# Values estimated by a neural network for real and hypothetical materials (not calculations)

When the point defect N_O in Ra₂SrO₃ in Immm, #71 is calculated with ML-r2SCAN with HSE06 band edges (remark: further charges may be stable), the (0/−1) CTL above the VBM is 2.06 eV.
When monolayer WSe2 on Sc(10-10) is calculated with ML-r2SCAN+rVV10 with HSE06 band edges (remark: this method failed a lab check), the n-type Schottky barrier height is 0.85 eV.
We ran ML-r2SCAN on RbBe₂AlO₄ in I4̄, #82 (temperature: 300) and found that its isotope-pure κph at T = 300 K, averaged over directions (BTE, r2SCAN) is 11.4 W/m·K.
When a (110) slab of Cd₃SSe₂ in Fdd2, #43 (from the bulk band edges) is calculated with ML-r2SCAN+rVV10, the valence band maximum below the vacuum level is 6.08 eV.
We ran ML-r2SCAN on Cr and Au on each other's sites in CuAuCrO₅ in Cmme, #67 (charge: 0) and found that its swap energy ΔE_swap for two nearby atoms is 2.20 eV.
We ran ML-r2SCAN+D3 on amorphous Ga₃₈Sb₁₆Te₄₆ (at.%) (remark: a learned potential made the glass) and found that its formation energy per atom is -0.25 eV/atom.
When La₅Si₃P in I4mm, #107 is calculated with ML-r2SCAN, the shear modulus μ is 29.3 GPa.
We ran ML-r2SCAN+rVV10 on Fe(110) on ZrO2(111) (baddeleyite structure) (remark: this method failed a lab check) and found that its interfacial work of separation is 1.69 J m-2.
We ran ML-r2SCAN on CuTe on AlN(000-1) and found that its γ_int is 1.88 J m-2.
When amorphous Al₁₁Ga₈Se₈₁ (at.%) is calculated with ML-r2SCAN+D3 (remark: a learned potential made the glass), the predicted band gap (tail states excluded) is 1.39 eV.
We ran ML-r2SCAN+rVV10 on CsReO2F4 in P-421m and found that its effective mass of holes is 35 m_0.
We ran ML-r2SCAN with HSE06 band edges on the point defect Ti_V in sodium trivanadate (NaV₃O₈) in Cmcm, #63 (at the allowed chemical potentials that minimize its formation energy) (remark: further charges may be stable) and found that its defect formation energy at mid-gap is 1.75 eV.
When the point defect V_In[0] in Pd₆In₂Sb in P6̄2m, #189 (μ_In at the In-rich limit) is calculated with ML-r2SCAN, the formation energy E_f is 2.44 eV.
When CuZn (110)/ZnAl₂O₄ (001) is calculated with ML-r2SCAN+rVV10 with HSE06 band edges, the n-type Schottky barrier height is 2.65 eV.
We ran ML-r2SCAN on Cu₃Al₂(SeO₃)₆ in P2₁/c, #14 and found that its bulk modulus K is 55 GPa.
When the point defect V_Co[0] in cobalt ultraphosphate (CoP₄O₁₁) in P2₁/c, #14 (μ_Co at the Co-rich limit) is calculated with ML-r2SCAN, the formation energy E_f is 5.23 eV.
We ran ML-r2SCAN on Ta₂Co₂InSb in C2, #5 and found that its isotope-pure κph at T = 300 K, averaged over directions (BTE, r2SCAN) is 14.3 W/m·K.
When Sr2Si in Pnma is calculated with ML-HSE06, the predicted band gap Eg is 0.75 eV.
We ran ML-r2SCAN+U and HSE06 on Ba₂CrNbO₆ in Fm3̄m, #225 and found that its static dielectric constant ε0 is 26.0.
When ScCrTeO6 in P-31c (at 300 K) is calculated with ML-r2SCAN+U, the kL (no isotope scattering) is 14.9 W/m·K.
When HfTa₅N₁₀ in P6₃/m, #176 is calculated with ML-r2SCAN, the bulk modulus K is 231 GPa.
When amorphous (Ta₂O₅)₀.₃₅₁(SrO)₀.₃₇₈(HfO₂)₀.₁₄₉(TiO₂)₀.₁₂₂ is calculated with ML-r2SCAN+rVV10 (remark: a learned potential made the glass), the formation energy per atom is -3.27 eV/atom.
When In₂Ge₃ in Imma, #74 is calculated with ML-r2SCAN, the heat of formation is 0.12 eV/atom.
We ran ML-r2SCAN+rVV10 with HSE06 band edges on hexagonal MoTe₂ (0001) with a trigonal SiO₂ (011̄1) overlayer and found that its hole barrier from SiO₂ into MoTe₂ is -4.24 eV.